NaHSO4 [P21/c] by ML-HSE06 hybrid DFT => E_f -1.57 eV/atom